Estimates for ideal, clean interfaces

1. Na(100)/GeSe(100) interface: ML-estimated r²SCAN+rVV10 (remark: this method failed a lab check: work of separation) W_sep 0.67 J/m^2
2. TmAu(110)/Mo3Te4(01-12) interface: ML-estimated r²SCAN+rVV10 W_sep 1.65 J/m^2
3. Hf(0001)/SrPd2(110) interface: ML-estimated r²SCAN+rVV10 W_sep 3.61 J/m^2
4. Pm-3m HoTl(100) on Im-3m Li(100): ML-estimated r²SCAN+rVV10 W_sep 1.73 J/m^2
5. Ti2N(110)/VN(100) interface: ML-estimated r²SCAN+rVV10 W_sep 3.97 J/m^2
6. Ir(001) on top of TaN(11−20) (ε-TaN structure): ML-estimated r²SCAN+rVV10 (remark: this method has passed no lab check, and failed one on pairs that react) W_sep 2.95 J/m^2
7. NdCd(110)/ThN(100) interface: ML-estimated r²SCAN+rVV10 W_sep 1.77 J/m^2
8. Hf(10-10)/Sn(110) interface: ML-estimated r²SCAN+rVV10 W_sep 2.82 J/m^2
9. Mo2GaC(0001)/TiO2(101) (P42/mnm) interface: ML-estimated r²SCAN+rVV10 (remark: this method failed a lab check: work of separation) W_sep 2.74 J/m^2
10. SiO2(001) (I-42d)/LiCl(100) interface: ML-estimated r²SCAN+rVV10 W_sep 1.04 J/m^2
11. CsAu(110)/SiC(110) (F-43m) interface: ML-estimated r²SCAN+rVV10 W_sep 1.16 J/m^2
12. LiTl(100)/InTe(100) interface: ML-estimated r²SCAN+rVV10 W_sep 1.04 J/m^2
13. CoSn(20-21)/AgScSe2(10-12) interface: ML-estimated r²SCAN+rVV10 (remark: this method failed a lab check: work of separation) W_sep 1.17 J/m^2
14. Cu3Al(001)/CuTe(001) interface: ML-estimated r²SCAN+rVV10 W_sep 0.78 J/m^2
15. PdAs2(100)/In4Se3(010) interface: ML-estimated r²SCAN+rVV10 (remark: this method failed a lab check: work of separation) W_sep 0.51 J/m^2
16. Cr3C2(101)/Ru2B3(10-10) interface: ML-estimated r²SCAN+rVV10 W_sep 5.12 J/m^2
17. Na(111)/FeRh(100) interface: ML-estimated r²SCAN+rVV10 W_sep 1.83 J/m^2
18. I4/mmm In(110) on C2/m TaSb2(10-1): ML-estimated r²SCAN+rVV10 W_sep 1.25 J/m^2
19. Ti3Al(10-10)/LiPd(10-11) interface: ML-estimated r²SCAN+rVV10 W_sep 3.25 J/m^2
20. Fm-3m TaN(100) on Cc Ga2S3(010): ML-estimated r²SCAN+rVV10 (remark: this method failed a lab check: work of separation) W_sep 1.09 J/m^2
21. YB4(100)/Zr5Al3C(0001) interface: ML-estimated r²SCAN+rVV10 W_sep 3.66 J/m^2
22. CoPt(101)/MoSi2(101) interface: ML-estimated r²SCAN+rVV10 W_sep 3.82 J/m^2
23. Bi(0001) on top of SiO2(100) (rutile structure): ML-estimated r²SCAN+rVV10 (remark: this method failed a lab check: a work of adhesion's change between two substrates) W_sep 0.28 J/m^2
24. SrMg(110)/Ti2AlN(0001) interface: ML-estimated r²SCAN+rVV10 W_sep 2.26 J/m^2
25. SrS(100)/ZnSnF6(11-20) interface: ML-estimated r²SCAN+rVV10 W_sep 0.84 J/m^2
26. Rh(100)/KLaO2(10-14) interface: ML-estimated r²SCAN+rVV10 (remark: this method failed a lab check: work of separation) W_sep 1.19 J/m^2
27. F-43m CuCl(100) on Pnma SrH2(100): ML-estimated r²SCAN+rVV10 W_sep 1.09 J/m^2
28. Nb4AlC3(0001)/YbSi2(11-20) interface: ML-estimated r²SCAN+rVV10 W_sep 3.15 J/m^2
29. Cmcm NiB(010) on Pmn21 Cu2MgSiS4(010): ML-estimated r²SCAN+rVV10 (remark: this method failed a lab check: work of separation) W_sep 1.1 J/m^2
30. Cu(111) on top of BaSO4(100) (baryte type): ML-estimated r²SCAN+rVV10 (remark: this method failed a lab check: a work of adhesion's change between two substrates) W_sep 0.52 J/m^2
31. CoGa3(100)/Cu(110) interface: ML-estimated r²SCAN+rVV10 W_sep 2.75 J/m^2
32. TmAu(100)/Gd2BiO2(001) interface: ML-estimated r²SCAN+rVV10 W_sep 2.71 J/m^2